Approximate values from a learned model for known or invented materials (not calculations).

Crystal & Space group & Theory & Predicted E$_{g}$ (with SOC) [eV] \\
\hline
HfZr3In2Te12 & C2/m & ML-r²SCAN & 0.00 \\